Estimated by a model fitted to DFT

Compound  Space group  Case  Method  Pairing energy (positive = bound) for (W_Hf–Cuᵢ)⁺ formed from W_Hf⁰ + Cuᵢ⁺ [eV]
hafnium oxide (HfO₂)  Pca2₁  (Cuᵢ–W_Hf) defect complex  estimated HSE06  0.51